Estimates for ideal, clean interfaces

At the ML-r²SCAN+rVV10 level, NiSi(011) deposited on hexagonal La(0001) shows a work of separation per unit area of 3.24 J m⁻². According to ML-r²SCAN+rVV10, Cu(110) deposited on Nb3B2(100) has a work of separation per unit area of 3.75 J m⁻². At the ML-r²SCAN+rVV10 level, Ag(100) deposited on Li2S(110) (remark: this method failed a lab check: work of separation) shows a work of separation per unit area of 0.76 J m⁻². According to ML-r²SCAN+rVV10, Cmcm ZrSi2(010) on Pnma TcP3(100) (remark: this method failed a lab check: work of separation) has a work of separation per unit area of 2.88 J m⁻². According to ML-r²SCAN+rVV10, InS(010) deposited on NaLuS2(0001) has a work of separation per unit area of 0.46 J m⁻². According to ML-r²SCAN+rVV10, Au(110) deposited on MgRh2O4(110) (remark: this method failed a lab check: work of separation) has a work of separation per unit area of 2.07 J m⁻². At the ML-r²SCAN+rVV10 level, hexagonal Co(10-10) deposited on ZrAl3(001) shows a work of separation per unit area of 3.74 J m⁻². At the ML-r²SCAN+rVV10 level, the Au(111)–rock salt-structured CaO(001) interface (remark: this method failed a lab check: a work of adhesion's change between two substrates) shows an interface separation energy of 0.83 J m⁻². According to ML-r²SCAN+rVV10, the Be(0001)–CrB-structured VB(111) interface (remark: this method has passed no lab check, and failed one on pairs that react) has an interface separation energy of 4.33 J m⁻². According to ML-r²SCAN+rVV10, fcc Co(100) deposited on Zr3Ge(100) has a work of separation per unit area of 3.79 J m⁻². At the ML-r²SCAN+rVV10 level, Fm-3m Ir2P(100) on I4/m Ga2Te5(101) (remark: this method failed a lab check: work of separation) shows a work of separation per unit area of 3.03 J m⁻². At the ML-r²SCAN+rVV10 level, the Nb(110)–zircon-structured ScPO4(100) interface (remark: this method failed a lab check: a work of adhesion's change between two substrates) shows an interface separation energy of 1.16 J m⁻².